| formula | method | density [g/cm³] |
|---|---|---|
| amorphous Ge13S45Sb42 | an ML model of a learned potential | 4.36 |
| amorphous SiSrOxNy (Si:Sr = 79:21, O:N = 90:10) | an ML model of a learned potential | 2.84 |
| amorphous Ti0.38Si0.37Al0.25O1.875 | an ML model of a learned potential | 2.94 |
| amorphous Ge0.51Ti0.44Al0.05O1.975 | an ML model of a learned potential | 3.66 |
| amorphous GeYTaOxNy (Ge:Y:Ta = 88:7:5, O:N = 79:21) | an ML model of a learned potential | 4.06 |
| amorphous Si81Ta19 oxynitride with 40% N | an ML model of a learned potential | 3.78 |
| amorphous SiLaScOxNy (Si:La:Sc = 54:26:20, O:N = 61:39) | an ML model of a learned potential | 4.13 |
| amorphous As17S13Si45Te25 | an ML model of a learned potential | 3.63 |